Estimates, from a fitted model

Each compound, then its ML-estimated Debye temperature [K]
Eu2Hf2SbVO11: 412
Ta0.89Mo0.11 (Im-3m, #229): 268
PtCuCdS4: 261
Bi2Ba: 142
NiLaGe3: 305
CoCsBr3: 130
CrAuBi3 (Cmmm): 112
RbLiZrTe3: 158
NiGa4: 331
Ca3Ta2ZnO9: 430
Cd3Bi1.99Te0.01: 112
Sr2CuTe0.86W0.14O6: 394
GdO13: 244
TiMnNb2: 325
PrNi3Sn9: 256
Pt4In9Ho11: 229
SnNi2Pt: 328
Zr2Ni0.55Fe0.45: 231
Ti0.8Ta0.2: 228
Hf4Mn6P7C3: 439
Sr5W2N7: 294
Al8V4Tm: 544
In2Al4PdSr: 287
Si2TmCo2: 441
Mo3Si6.5Ga0.5: 705
Cu1.54Pd0.46: 313
Sb0.27Pt0.73: 208
Ir2In15S15: 240
InNa3Se3: 188
PS1.76Te0.24: 183
CaAu0.34Cu0.66As: 276
RbGePO5: 452